Estimates, from a fitted model

Update: As2Mg3O8 ML-estimated melting temperature is 1600 K.